Output of a DFT surrogate for possibly hypothetical materials (not simulated directly).

Be2Zn [Cmmm] was studied in ML-DFT-r2SCAN, where its enthalpy of formation equals 0.07 eV per atom.

Within ML-DFT (LDA), ThRh4P2 [Pnnm] is found to have an enthalpy of formation of -1.05 eV per atom.

Within ML-r2SCAN+U+rVV10, K3Mo2Br9 [P21/m] is found to have an enthalpy of formation of -1.35 eV per atom.

Within ML-DFT-r2SCAN, Sc4Rh2PtHg [R-3m] is found to have an enthalpy of formation of -0.93 eV per atom.

K8LiAg3S4 [P-3] was studied in ML-r2SCAN+rVV10, where its enthalpy of formation equals -0.89 eV per atom.

Within ML-DFT-r2SCAN, Zn4Sb6N12S [I-43m] is found to have an enthalpy of formation of 0.12 eV per atom.

La5ZrMg6 [P1] was studied in ML-DFT-r2SCAN, where its enthalpy of formation equals -0.06 eV per atom.

Within ML-DFT-r2SCAN, Zr2NbVGa2C2 [P-6m2] is found to have an enthalpy of formation of -0.69 eV per atom.